Within ML-r2SCAN meta-GGA, Rb2PbCr2O8 [Pmn2_1, No. 31] is found to have a Young modulus of 38 GPa.
Within ML-r2SCAN+U, Bi2Ge3O9 [I23] is found to have a Young modulus of 89 GPa.
Mg3Zn8 [C2/m, No. 12] was studied in ML-r2SCAN meta-GGA, where its Young modulus equals 66 GPa.
Rb5LiSb2 [P21/c] was studied in ML-r2SCAN meta-GGA, where its Young modulus equals 14 GPa.
Within ML-r2SCAN meta-GGA, Mg2GaAgMo2Se9 [P-4, No. 81] is found to have a Young modulus of 25 GPa.
LuMoO4Br [P6_3/m, No. 176] was studied in ML-r2SCAN meta-GGA, where its Young modulus equals 71 GPa.
SnSi2O6 [C2, No. 5] was studied in ML-r2SCAN meta-GGA, where its Young modulus equals 55 GPa.
Ba2AuBi3 [Pmm2, No. 25] was studied in ML-r2SCAN+rVV10, where its Young modulus equals 26 GPa.